- MoW2MgN6 [No. 6]: ML-r2SCAN meta-GGA estimated band-gap energy 0.61 eV